Estimated by a model fitted to DFT

Task: estimate the ML-HSE06 result for a N atom at an interstitial site beside Br replacing a C atom in 4H-SiC in P63mc.
Answer: pair binding energy at total charge +2 1.67 eV

Q: What does estimated HSE06 give for a nearest-neighbor pair of Re in place of one Hf atom and a Nb atom occupying a Hf site in HfO2 in Pca21?
A: The pair binding energy at total charge -8 is -1.05 eV.

Q: What does estimated HSE06 give for Re at a site normally held by La paired with Sn at a site normally held by La at nearest-neighbour distance in hexagonal La2O3 in P-3m1?
A: The binding energy (positive if they attract) (Re_La(+1) + Sn_La(+1) → Re_La–Sn_La(+2)) is 0.3 eV.

Task: estimate the estimated HSE06 result for the nearest-neighbour pair of one Mg atom in place of a host Si atom and a single Cu atom replacing Si in low quartz (SiO2).
Answer: energy gain upon Cu_Si(-1) + Mg_Si(0) → Cu_Si–Mg_Si(-1) 2.59 eV

Q: What does surrogate HSE06 give for the Y_Zn substitutional defect and one Li atom in place of a host Zn atom on neighbouring sites in ZnTe in F-43m?
A: The binding energy for Li_Zn(-1) + Y_Zn(+1) → Li_Zn–Y_Zn(0) is 0.38 eV.

Task: estimate the ML-HSE06 result for an extra Cu atom between lattice sites and the Ni interstitial side by side in diamond cubic Si in Fd-3m.
Answer: binding energy of the pair in charge state +1 0.12 eV

Task: estimate the surrogate HSE06 result for the Cu_i defect adjacent to a single Al atom replacing Ga in wurtzite GaN.
Answer: fixed-charge binding energy (q = +1) 0.09 eV

Task: estimate the surrogate HSE06 result for a nearest-neighbor pair of a Co interstitial and Ca at an Al site in alpha-Al2O3 in R-3c.
Answer: binding energy of the complex formed via Ca_Al(-1) + Co_i(0) → Ca_Al–Co_i(-1) 0.43 eV

Q: What does surrogate HSE06 give for interstitial F adjacent to substitutional W on the Zn site in InGaZnO4 in P2/m (an ordered alloy)?
A: The energy lowering upon pairing, W_Zn(+2) + F_i(-1) → W_Zn–F_i(+1) is 1 eV.

Task: estimate the ML-HSE06 result for a Cu_i interstitial beside a Ga_O substitution in rutile GeO2 in P42/mnm.
Answer: binding energy (positive if they attract) (Ga_O(0) + Cu_i(+1) → Ga_O–Cu_i(+1)) 0.97 eV

Q: What does ML-predicted HSE06 give for Se substituting for As paired with Al substituting for In at nearest-neighbour distance in In0.5Ga0.5As, with In and Ga in alternate (001) planes (the real alloy is mostly random)?
A: The binding energy (positive if they attract) (Fermi level at the conduction band's bottom) is -0.1 eV.

Task: estimate the ML-predicted HSE06 result for substitutional Ga on the Zr site with an interstitial Be atom as its nearest neighbour in monoclinic ZrO2 in P21/c.
Answer: binding energy (Fermi level at the host's own trapped hole's level) 0.26 eV